Estimates, from a fitted model

# ML-estimated lattice thermal conductivity [W m⁻¹ K⁻¹]; ML-estimated thermal conductivity [W/m·K]; ML-estimated enthalpy of formation [eV/atom]; ML-estimated Debye temperature Θ_D [K]; ML-estimated highest zone-centre phonon frequency [cm⁻¹]
Sr3Y3Cu3BiSb5, 1.7, 1.50, -0.91, 240, 200
NbAlCu2, 5.9, 28.7, -0.22, 324, 300
BaCd2Bi2, 1.3, 1.20, -0.48, 153, 120
cubic CaGeOs2 (No. 225), 6.0, 10.9, -0.13, 275, 320
tetragonal PrNi0.474Pd0.316Bi1.98 (No. 129), 1.3, 9.2, -0.71, 183, 170
HfP2Co, 13, 17.0, -0.99, 445, 410
cubic TmGaPd2 (No. 225), 2.2, 20.5, -0.91, 220, 190
orthorhombic Cu2RhTe2 (No. 62), 1.8, 7.5, -0.25, 213, 220
ErSbSn, 2.9, 15.3, -0.77, 224, 170
PdSi0.97Sb0.03 (Pbca), 3.9, 27.9, -0.51, 351, 390
Na(CoSe)2, 2.7, 2.71, -0.53, 221, 280
Li2CdSnTe4, 1.7, 1.86, -0.61, 169, 330
KLu0.96Ce0.04S2, 3.5, 3.24, -2.13, 284, 280
orthorhombic Ca5As6In2 (No. 55), 1.5, 1.51, -1.02, 276, 260
ErIrSb, 3.2, 8.4, -0.95, 235, 200
VSiSe, 12, 9.5, -0.66, 368, 440